crystal, space group, functional, bare conduction-electron plasma energy E_p [eV]
NbCoB, Pnma, ML-r2SCAN, 3.24
tetragonal Ca₂Cu₃CdAs₄, P4̄m2, ML-r2SCAN, 4.54
cubic ZrRhPdSn, F4̄3m, ML-r2SCAN, 3.85
tetragonal Te₃Pd, I4̄, ML-r2SCAN, 3.71
cubic TaFeOs₂, Fm3̄m, ML-r2SCAN, 3.91
tetragonal PrP₂Ir₂, P4/mbm, ML-r2SCAN, 3.70
monoclinic Ba₆Rh₂Mg, C2/m, ML-r2SCAN+rVV10, 2.02
orthorhombic Y₂TiPt₃, Amm2, ML-r2SCAN, 3.14
orthorhombic ZrNi₆Au₅, Cmmm, ML-r2SCAN, 3.84
orthorhombic Rh₄Pt, Immm, ML-r2SCAN, 8.67
rhombohedral LaGd₂Y₃O₆, R3̄m, ML-r2SCAN, 2.82
orthorhombic SrMg₂IrIn, Fmm2, ML-r2SCAN, 3.99
rhombohedral Ca₂Ir₃As, R3̄m, ML-r2SCAN, 3.73
hexagonal RbFe₅, P6/mmm, ML-r2SCAN, 3.61
SbCu5Tl7, Imm2, ML-r2SCAN, 3.74
rhombohedral Mg₂CoCuPt₄, R3̄m, ML-r2SCAN, 5.01
rhombohedral CaSc₃Cu₈, R3m, ML-r2SCAN, 4.06
Y2SnGe, P21/m, ML-r2SCAN, 3.63
orthorhombic LaMg₁₂AgPd₅Rh₅, Aea2, ML-r2SCAN, 3.89
monoclinic La₂Sc₈CS₆, C2/m, ML-r2SCAN, 2.53
Ti2VFe3, P63/mmc, ML-r2SCAN, 3.19
hexagonal Zn₆Ga₃Pd₂Pt₄, P6₃mc, ML-r2SCAN, 4.67
tetragonal RhIr₈, I4/mmm, ML-r2SCAN, 8.78
monoclinic Mg₆Zn₃Co₈Cu₃Pt₂, P2₁/m, ML-r2SCAN, 4.59
tetragonal PdInMg₅, P4/mmm, ML-r2SCAN, 6.27
tetragonal ScPd₉Fe₂, P4/mmm, ML-r2SCAN, 4.00
orthorhombic ordered Hf₀.₄Zr₀.₆Zn₃Pd₂, Amm2, ML-r2SCAN, 3.21
Y3Au4In7, C2/m, ML-r2SCAN, 3.71
tetragonal Ba₄La₂Ni₃Ag₉Ir₁₂, P4̄2m, ML-r2SCAN, 2.47
Mg2Ga2NiHgPt3, Pmc21, ML-r2SCAN, 4.78
YTiFe4Si2B2, I4mm, ML-r2SCAN, 2.87
ZrPd8, I4/mmm, ML-r2SCAN, 5.03